Values estimated by a neural network for real and hypothetical materials (not first-principles results):

Ga8Si4Po3Se (space group Cm) by ML-r2SCAN+rVV10 -> bulk modulus K 58 GPa